Approximate values from a learned model for possibly hypothetical materials (not first-principles results):

P3BrCl14 (I4/m) by ML-r2SCAN+rVV10 -> energy of the next conduction band above the lowest one 0.09 eV
Mn4Al4O11 (P1) by ML-r2SCAN -> energy of the next conduction band above the lowest one 0.38 eV